Pd5InP in #123; ML-r2SCAN; compression modulus 172 GPa
K2Al2Ti3O10·2H2O in Fdd2; ML-r2SCAN; shear modulus μ 27.4 GPa
Ti12V3ZnN9O4 in #147, (10-10) facet; ML-BEEF-vdW, on RPBE's structures; H adsorption energy (BEEF-vdW) -0.66 eV
W(110)/SiC(110) (zinc blende structure) interface; ML-r2SCAN+rVV10 (remark: this method failed a lab check); interfacial work of separation 4.24 J/m²
Pt3V/a-Al2O3 gate stack; ML-r2SCAN (remark: a learned potential made the glass); work of separation W_sep without relaxation 1.60 J/m²
cubic ThRh3(100)/orthorhombic GeS(100) contact; ML-r2SCAN+rVV10 with HSE06 band edges (remark: this method failed a lab check); electron Schottky barrier 0.70 eV
amorphous Y43Si42La15 oxide; ML-r2SCAN (remark: a learned potential made the glass); formation energy per atom -3.46 eV/atom
monolayer phosphorene on Mo(110); ML-r2SCAN+rVV10; ideal work of separation (unrelaxed) 4.83 J/m²